Predictions of a model fitted to DFT for possibly hypothetical materials

C$_{6}$H$_{16}$I$_{2}$Zn$_{2}$Pt (#15) by ML-HSE06 → estimated E$_{g}$ 4.1 eV
KErTe$_{2}$(10-14)/BeTe(100) by ML-r2SCAN+rVV10 (remark: this method failed a lab check) → ideal work of separation 0.7 J m⁻²